Estimated by a model fitted to DFT

[estimated HSE06 hybrid DFT] HfO2 (Pca21), Mg on Hf's site next to Mo on Hf's site (remark: shallow levels aren't counted): transition level (4-/5-) above E_v = 5.56 eV
[surrogate HSE06 hybrid DFT] θ-alumina, complex formed by a P-for-Al substitution and a Te-for-O substitution (PAl–TeO) (remark: shallow levels aren't counted): transition level (2+/0) above E_v = 4.24 eV
[ML-HSE06 hybrid DFT] 4H-SiC (P63mc), C on Si's site next to Ti on C's site (remark: shallow levels aren't counted): acceptor level (0/1-) above E_v = 2.78 eV